Estimated by a model fitted to DFT

compound; space group; case; functional; remark; ε(-1/-2) referenced to the valence band edge [eV]
monoclinic HfO2; P21/c; As replacing an O atom next to Cd replacing a Hf atom; ML-HSE06; shallow levels aren't counted; 3.06